Estimated by a model fitted to DFT

Q: What does ML-r2SCAN+rVV10 give for cubic CuAu3(111) grown on orthorhombic Bi2MoO6(120) (remark: this method failed a lab check: work of separation)?
A: The work of separation per unit area is 0.82 J m-2.

Task: estimate the ML-r2SCAN+rVV10 result for rhombohedral scandium chloride (0001) grown on cubic lead telluride (100).
Answer: work of separation per unit area 0.21 J m-2

Q: What does ML-r2SCAN+rVV10 give for Fm-3m GeTe(100) on R-3 CaSnF6(11-20)?
A: The work of separation per unit area is 0.29 J m-2.

Task: estimate the ML-r2SCAN+rVV10 result for cubic palladium(110) grown on tetragonal Na2HgO2(110) (remark: this method failed a lab check: work of separation).
Answer: work of separation per unit area 1.33 J m-2

Q: What does ML-r2SCAN+rVV10 give for tetragonal diiron boride (001) grown on cubic Bi12GeO20(100) (remark: this method failed a lab check: work of separation)?
A: The work of separation per unit area is 1.57 J m-2.

Q: What does ML-r2SCAN+rVV10 give for R-3m SrSn2As2(0001) on P-3m1 MgO2H2(0001) (remark: this method failed a lab check: work of separation)?
A: The work of separation per unit area is 0.23 J m-2.

Q: What does ML-r2SCAN+rVV10 give for tetragonal Sr2Nb5O9(001) grown on hexagonal hafnium diboride (0001)?
A: The work of separation per unit area is 2.34 J m-2.

Q: What does ML-r2SCAN+rVV10 give for hexagonal Pt2Si3(10-10) grown on cubic molybdenum(100)?
A: The work of separation per unit area is 4.52 J m-2.

Task: estimate the ML-r2SCAN+rVV10 result for P63/mmc Hf2S(0001) on P42/mnm MoO2(101).
Answer: work of separation per unit area 4.24 J m-2

Q: What does ML-r2SCAN+rVV10 give for cubic LaPb3(110) grown on orthorhombic Ti9Se2(010)?
A: The work of separation per unit area is 1.56 J m-2.

Task: estimate the ML-r2SCAN+rVV10 result for cubic V3Sn(100) grown on orthorhombic strontium yttrium oxide (001) (remark: this method failed a lab check: work of separation).
Answer: work of separation per unit area 1.76 J m-2

Q: What does ML-r2SCAN+rVV10 give for hexagonal titanium(10-10) grown on cubic HfIr3(111)?
A: The work of separation per unit area is 5.35 J m-2.